Rough figures, taken from calculations and perturbed at random

approximate r²SCAN gives interstitial S (S(i)) diffusion in Al2O3 (alumina) in #167 (corundum, 2- charge state) a 3D migration barrier of 1.57 eV. approximate r²SCAN gives interstitial Si (Si(i)) diffusion in BeO (beryllium oxide) in #186 (wurtzite, neutral charge state) (remark: The test that the top is a first-order saddle didn't settle) a ΔE_m for migration in the (0 0 1) plane of 0.93 eV. approximate HSE06 predicts that Cr migration by the interstitial mechanism in LaAlO3 in R-3c (rhombohedral, charge +2, unpaired electrons: 4) has a 3D migration barrier of 1.93 eV. approximate r²SCAN predicts that Na migration by the interstitial mechanism in La2O3 in P-3m1 (hexagonal, charge +1) has a ΔE_m for migration in the (0 0 1) plane of 1.88 eV. approximate r²SCAN predicts that S migration by the vacancy mechanism in InGaAs2 in P-4m2 (ordered zinc-blende, on As's site, paired with a vacancy of As, charge +2) (remark: The search reached its limit of time before it had tried every likely hop, so a lower path is likelier than usual; The guest and the vacancy have formal charges of one sign, so they may repel, and be kept together only by the definition) has a migration barrier along [0 1 0] of 1.85 eV. approximate r²SCAN gives Ta migration by the interstitial mechanism in ZnS in F-43m (zinc-blende, charge +2, unpaired electrons: 3) (remark: If the spin changes on the way, to 1 unpaired electrons, the barrier in r2SCAN could be as low as 1.21 eV; If the spin changes on the way, to 1 unpaired electrons, the barrier in HSE06 could be as low as 1.48 eV) a 3D migration barrier of 1.47 eV. approximate HSE06 predicts that V(Hf)-mediated Sr(Hf) diffusion in HfO2 (hafnium oxide) in #14 (monoclinic, 6- charge state) (remark: The guest and the vacancy have formal charges of one sign, so they may repel, and be kept together only by the definition) has a ΔE_m for migration in the (1 0 0) plane of 3.15 eV. approximate r²SCAN predicts that interstitial Au (Au(i)) diffusion in SiC (silicon carbide) in #186 (4H, 1- charge state) has a ΔE_m for migration in the (0 0 1) plane of 1.71 eV. approximate HSE06 predicts that Si migration by the interstitial mechanism in C in Fd-3m (diamond-cubic, charge 0, unpaired electrons: 2) (remark: If the spin changes on the way, to 0 unpaired electrons, the barrier in r2SCAN could be as low as 4.75 eV; If the spin changes on the way, to 0 unpaired electrons, the barrier in HSE06 could be as low as 4.83 eV, or lower if opposite spins part) has a 3D migration barrier of 6.53 eV. approximate r²SCAN gives V(Ta)-mediated Ga(Ta) diffusion in TaN (tantalum nitride) in #187 (WC-type) a ΔE_m for migration in the (0 0 1) plane of 3.66 eV. approximate HSE06 predicts that interstitial Cu (Cu(i)) diffusion in YF3 (yttrium fluoride) in #62 (orthorhombic, 1+ charge state) has a migration barrier along [0 1 0] of 0.58 eV. approximate HSE06 predicts that interstitial Pt (Pt(i)) diffusion in ZnO (zinc oxide) in #186 (wurtzite, 1+ charge state, unpaired electrons: 1) has a ΔE_m for migration in the (0 0 1) plane of 0.84 eV. approximate r²SCAN gives interstitial Ag (Ag(i)) diffusion in BN (boron nitride) in #194 (hexagonal, neutral charge state, unpaired electrons: 1) a ΔE_m for migration in the (0 0 1) plane of 0.02 eV. approximate HSE06 gives V(O)-mediated S(O) diffusion in ZrSiO4 (zirconium silicate) in #141 (zircon-type, neutral charge state) (remark: At the highest saddle the closed shell isn't the lowest electronic state) a 3D migration barrier of 4.26 eV. approximate r²SCAN predicts that V(Y)-mediated Hf(Y) diffusion in YOF (yttrium oxyfluoride) in #166 (rhombohedral, 2- charge state) has a ΔE_m for migration in the (0 0 1) plane of 3.32 eV.